Estimated by a model fitted to DFT

ML-hybrid DFT (HSE06) gives a defect pair of a P-for-Ga substitution and a Se-for-Sb substitution in GaSb a binding energy (positive if they attract) (between neutral defects) of 0.69 eV.

ML-predicted hybrid DFT (HSE06) gives vanadium (V, which isn't a vacancy) on Si's site next to interstitial Li in 4H-SiC (space group P63mc) a binding energy (positive if they attract) (Fermi level at the conduction band's bottom) of 1.04 eV.

ML-predicted hybrid DFT (HSE06) predicts that a defect pair of a Nb-for-Ga substitution and a Si-for-Ga substitution in monoclinic Ga<sub>2</sub>O<sub>3</sub> has a binding energy (positive if they attract) (Nb_Ga(+1) + Si_Ga(+1) → Nb_Ga–Si_Ga(+2)) of -0.29 eV.

surrogate hybrid DFT (HSE06) predicts that a defect pair of a Be-for-Zn substitution and a Sc-for-Zn substitution in ZnTe has a binding energy (positive if they attract) (between neutral defects) of 0.12 eV.

ML-hybrid DFT (HSE06) gives a defect pair of a Cu-for-B substitution and an O-for-N substitution in cubic BN a binding energy (positive if they attract) (Cu_B(0) + O_N(+1) → Cu_B–O_N(+1)) of 1.24 eV.

ML-hybrid DFT (HSE06) predicts that a defect pair of an Y-for-In substitution and Ni at an interstitial site in bixbyite In<sub>2</sub>O<sub>3</sub> has a binding energy (positive if they attract) (Y_In(0) + Ni_i(+1) → Y_In–Ni_i(+1)) of 0.08 eV.

ML-estimated hybrid DFT (HSE06) predicts that N on O's site next to Sc on Hf's site in monoclinic HfO2 (space group P21/c) has a binding energy (positive if they attract) (N_O(+3) + Sc_Hf(-1) → N_O–Sc_Hf(+2)) of 1.29 eV.

ML-predicted hybrid DFT (HSE06) gives a defect pair of a La-for-Ga substitution and a Mg-for-Ga substitution in GaAs a binding energy (positive if they attract) (between neutral defects) of 0.02 eV.

estimated hybrid DFT (HSE06) predicts that a defect pair of N at a substitutional site and Li at an interstitial site in cubic C (space group Fd-3m) has a binding energy (positive if they attract) (Fermi level at the conduction band's bottom) of 2.69 eV.

ML-hybrid DFT (HSE06) gives a defect pair of a Br-for-P substitution and a Nb-for-Ga substitution in GaP a binding energy (positive if they attract) (Br_P(0) + Nb_Ga(-1) → Br_P–Nb_Ga(-1)) of 0.79 eV.

estimated hybrid DFT (HSE06) predicts that Na on Si's site next to Zr on Si's site in α-quartz SiO2 (space group P3221) has a binding energy (positive if they attract) (Na_Si(0) + Zr_Si(0) → Na_Si–Zr_Si(0)) of 1.18 eV.

ML-hybrid DFT (HSE06) gives a defect pair of a Na-for-Mo substitution and a Nb-for-Mo substitution in 2H-MoS<sub>2</sub> (space group P6<sub>3</sub>/mmc) a binding energy (positive if they attract) (Na_Mo(-1) + Nb_Mo(-1) + 2 h⁺ → Na_Mo–Nb_Mo(0)) of 0.29 eV.